Estimates, from a fitted model

Columns: ML-estimated thermal conductivity [W/mK]; ML-estimated polycrystalline bulk modulus [GPa]; ML-estimated Young's modulus [GPa]
Ce$_{0.4}$Nd$_{0.6}$O$_{1.85}$ | 5.1 158 190
ZnZrAs$_2$ | 3.63 82 110
CuCr$_{1.47}$Sn$_{0.53}$S$_4$ | 1.45 84 90
Y$_{1.9}$B$_{0.1}$O$_3$ | 5.6 152 180
CuCr$_{1.9}$Sn$_{0.1}$S$_4$ | 2.19 96 90
Lu$_2$ZnGe$_4$O$_{12}$ | 3.87 133 140
In$_{0.98}$PRu$_{0.02}$ | 29.0 68 80
Li2ZrCrO6 | 3.17 91 130
HgBa$_2$S$_3$ | 0.71 43.6 55
BaSc$_2$Se$_4$ (Fd-3m, cubic) | 1.56 59 74
Sr$_3$Al$_4$Se$_3$O$_{15}$ | 1.82 55 79
CsNaO | 1.18 29.3 32
Pb$_{0.9}$Sn$_{0.1}$S | 1.09 50 70
SnPbSe2 | 0.95 48.2 63
Mg$_{0.999}$Sc$_{0.001}$WO$_4$ (C2/m, monoclinic) | 3.25 146 160
ZnSe$_5$ | 1.19 20.4 31
K$_3$Ca$_9$P$_7$ | 2.95 36.3 46
ZnS$_{0.02}$Se$_{0.98}$ | 9.8 64 75
FeAs$_{0.89}$Se$_{1.11}$ | 7.8 113 230
BTe6As5 | 1.10 34.6 47
C3N1.113O0.22F2.597 | 2.34 9.9 12
AlSiTe3 | 1.24 32.1 40
TaIn3O7 | 2.61 178 200
NaAg$_9$Te$_5$ | 0.216 47.9 33